Machine-learning estimates for materials that may not exist (not calculations):

Q: What does ML-r2SCAN+rVV10 give for the fcc Pt(100)/tetragonal SrTiN2(001) interface, fit 2 (remark: this method failed a lab check)?
A: The interfacial work of separation is 1.98 J/m².

Task: estimate the ML-r2SCAN+rVV10 result for the rhombohedral Ni3Se2(10-11)/tetragonal Ca2ZnN2(001) interface (remark: this method failed a lab check).
Answer: interfacial work of separation 0.94 J/m²

Task: estimate the ML-r2SCAN+rVV10 result for the hexagonal Si3N4(10-10)/hexagonal Zr3Al3C5(0001) interface (remark: this method failed a lab check).
Answer: interfacial work of separation 2.98 J/m²

Task: estimate the ML-r2SCAN+rVV10 result for the fcc Ag(100)/tetragonal FePt(001) interface (remark: this method failed a lab check).
Answer: interfacial work of separation 3.03 J/m²